Estimates, from a fitted model

For each compound: ML-estimated fundamental gap [electron volts]; ML-estimated shear modulus [gigapascals]
NbNdO₆Sr₂ | 3.9, 63
CaLa₃Na₅Nb₄O₁₈ | 4.1, 48.3
ZrHg₂.₇Sn₀.₃S₂Cl₆ | 2.9, 9.3
PdPt₀.₄Se₁.₆ | 0.44, 25.0
La1.95Sc0.05O3 | 5.4, 44.9
K₀.₃Na₂.₇HTe | 3.1, 16.1
Hg₀.₀₂Zn₀.₉₈Te | 2.1, 23.1
RbNdO₀.₃S₁.₇ | 3.4, 26.4